Estimates, from a fitted model

Columns: ML-estimated dielectric constant; ML-estimated shear modulus μ [GPa]; ML-estimated heat conductivity [W/(m K)]; ML-estimated high-frequency dielectric constant
CoVWO6, 21.1, 64, 3.00, 5.6
NaNdO2, 16.1, 49, 3.61, 3.56
LiIn0.96Mg0.04Ge2O6, 8.6, 50, 5.9, 3.18
Ba1.4Sr0.6TbNbGd0.018O6.036, 38.6, 70, 1.86, 4.40
Hf1.25Ti0.75O4, 31.6, 100, 3.95, 4.89
WCrO5, 10.9, 47, 3.76, 4.31
HNO3, 4.28, 8, 2.07, 2.42
CuO7Si2Sr2 (P-42_1m, No. 113), 8.0, 45, 3.18, 2.87
EuO9Si3Zr, 8.1, 57, 3.01, 2.79
B4O7Zn, 7.5, 120, 13.5, 2.98
K3LaO3, 11.8, 18, 1.75, 3.03
Cl4CsSc, 7.4, 10, 1.02, 2.88
Gd2MnNiS6, 20.7, 36, 1.42, 9.9
AgO4VZn, 9.6, 25, 1.20, 4.40
Hf0.9Bi0.1O1.943, 29.0, 78, 3.11, 4.66
O15Sb2Sr5Ta2, 21.9, 75, 1.65, 3.88